The ML-estimated work function associated with Ba0.69La0.31B6 is 3.19 electron volts.

The ML-estimated work function associated with Y3Al8 is 3.96 electron volts.

The ML-estimated work function associated with Ni3Ge5Bi4O16 is 4.96 electron volts.